{"compound": "Ta4HCl3F32", "space_group": "P2_12_12", "method": "ML-r²SCAN+rVV10", "F_vib(1000 K) [meV/atom]": -285}
{"compound": "La5SiGa4", "space_group": "I4/m", "method": "ML-r²SCAN+rVV10", "electronic density of states N(E_F) with SO coupling [per eV per atom]": 0.69}
{"compound": "Mo3Ni2O11", "space_group": "P-1", "method": "ML-r²SCAN+U", "E(next same-spin CB) − E(lowest CB) [eV]": 0.01}
{"compound": "film of Ba(110) on ZnF2(110) (rutile structure)", "method": "ML-r²SCAN+rVV10", "remark": "this method failed a lab check", "Young–Dupré contact angle [deg]": 8}